These calculated values have been blurred a little, so none is exact.

[approximate r2SCAN meta-GGA] The grain-boundary segregation free energy ΔG$_{seg}$ for Ca in Pt at 850 K is -0.91 eV.
For Zr solute in Pt at 850 K, we find the approximate r2SCAN meta-GGA grain-boundary segregation free energy ΔG$_{seg}$ to be -0.2 eV.
For Zr solute in Al at 450 K, we find the approximate r2SCAN meta-GGA grain-boundary segregation free energy ΔG$_{seg}$ to be about -0.52 eV.
We report the approximate r2SCAN meta-GGA grain-boundary segregation free energy ΔG$_{seg}$ for B solute in Rh at 700 K as -0.96 eV.
We report the approximate r2SCAN meta-GGA grain-boundary segregation free energy ΔG$_{seg}$ for Sb solute in Pt at 900 K as -0.41 eV.
Our approximate r2SCAN meta-GGA estimate of the grain-boundary segregation free energy ΔG$_{seg}$ for Mn solute in Ir at 850 K is -0.19 eV.
